Rough figures, taken from calculations and perturbed at random.

With the approximate DFT-r2SCAN functional, the (1-/2-) thermodynamic transition level above the valence band edge for the Au(Si) defect in c-elemental silicon (remark: at or just beyond a band edge in HSE06) works out to 1.5 eV.
Within the approximate PBE0 approximation, the (1-/2-) thermodynamic transition level above the valence band edge for the Mg(Hf) defect in ordered Hf0.5Zr0.5O2 (Pc, ordered alloy phase) takes the value about 1.4 eV.
Our approximate PBE0 estimate of the (1+/1-) thermodynamic transition level above the valence band edge for a H(i)-Vac(Ga) pair in beta-gallium sesquioxide (remark: the host may rearrange around v_Ga–H_i(+1); v_Ga–H_i can rearrange into a lower defect) is about 2.13 eV.
Approximate DFT-HSE06 predicts the (0/1-) thermodynamic transition level above the valence band edge for a Mg(Ga)-In(Ga) pair in wurtzite gallium mononitride (remark: a level of In_Ga–Mg_Ga(0) may be missing) to be 0.08 eV.
The approximate DFT-HSE06 functional places the (0/1-) thermodynamic transition level above the valence band edge for a vacancy of N next to a vacancy of Si in beta-Si3N4 (P63/m) at 1.12 eV.
For reference, the approximate DFT-r2SCAN (0/1-) thermodynamic transition level above the valence band edge for the Vac(Ge) defect in diamond-cubic germanium is about -0.7 eV.
Density functional theory with approximate PBE0 puts the (0/2-) thermodynamic transition level above the valence band edge for a La(Zr)-La(Hf) pair in ordered Hf0.5Zr0.5O2 (Pc, ordered alloy phase) at about 1.45 eV.
The approximate PBE0 value of the (1-/2-) thermodynamic transition level above the valence band edge for S on O's site next to Zr on Si's site in alpha-quartz SiO2 (P3221) (remark: some electrons of S_O–Zr_Si(-2) may be the host's own) is about 7.4 eV.
In the case of a Vac(O)-Vac(O) pair in alpha-quartz silicon(IV) oxide (P3221) (remark: v_O–v_O(+2) may not be converged), the (2+/0) thermodynamic transition level above the valence band edge from approximate PBE0 is 4.11 eV.
Q: What is the approximate DFT-HSE06 (4+/2+) thermodynamic transition level above the valence band edge for N on O's site in monoclinic HfO2 (P21/c)? A: 1.50 eV.
Estimated (3+/1+) thermodynamic transition level above the valence band edge for a vacancy of O next to interstitial H in monoclinic HfO2 (P21/c) (remark: the atom fills the vacancy) (approximate DFT-r2SCAN): 1.43 eV.
For S on N's site next to Zr on Al's site in wurtzite AlN (P63mc), approximate PBE0 gives the (0/1-) thermodynamic transition level above the valence band edge as 5.9 eV.
For a Si(i)-Sb(Si) pair in diamond cubic elemental silicon (Fd-3m) (remark: Sb_Si–Si_i(+1) is lower with its parts further apart), the (1+/0) thermodynamic transition level above the valence band edge expected from approximate DFT-HSE06 is about 0.95 eV.
[approximate DFT-r2SCAN] The (0/1-) thermodynamic transition level above the valence band edge for a C(N)-B(Al) pair in wurtzite aluminium nitride (P63mc) is about 1.5 eV.
